Surrogate-model predictions for materials that may not exist (not simulated directly):

When La_i in rhombohedral RbLaS2 (No. 166) is calculated with ML-HSE06 (remark: further charges may be stable), the transition level above valence band (+1/0) is 3.19 eV.

When Pt(111) on an Y-terminated YB2(11−21) substrate is calculated with ML-r2SCAN+rVV10 (remark: this method failed a lab check), the work of separation is 4.00 J/m².

We ran ML-r2SCAN+rVV10 on tetragonal ordered Ba0.75Ca0.25ZrO3 (No. 107) and found that its shear modulus is 90 GPa.

We ran ML-r2SCAN with HSE06 band edges on Pt on Nb's site in Nb2PtO6 (P212121) (remark: further charges may be stable) and found that its transition level above valence band (0/-1) is 0.84 eV.

When trigonal Sr3AgRu2K9 (No. 164) is calculated with ML-r2SCAN, the estimated band gap is 0.00 eV.

When trigonal Ag6Mo2Se7AuF3 (No. 156) is calculated with ML-r2SCAN (remark: without LO-TO splitting), the highest zone-center phonon frequency is 428 cm-1.

We ran ML-r2SCAN with HSE06 band edges on the ScIr/GaN(0001) contact (remark: this method failed a lab check) and found that its electron barrier is 0.64 eV.

We ran ML-r2SCAN+rVV10 on Ag(001) on a CuAlO2(01−12) substrate (remark: this method failed a lab check) and found that its work of separation is 0.91 J/m².

When orthorhombic NaIn2F7 (No. 65) is calculated with ML-r2SCAN, the mean electron effective mass is 0.51 m_e.

When triclinic ordered Sn0.875Si0.125O5U (No. 2) is calculated with ML-r2SCANh, the formation energy is -2.70 eV/atom.

We ran ML-r2SCAN+rVV10 on triclinic ZnInAlTe2Se2(001) surface (No. 1) (from the bulk band edges) and found that its ionization energy is 5.83 eV.

We ran ML-r2SCAN on the (0001) surface of PtZn (P6/mmm) and found that its work function is 4.72 eV.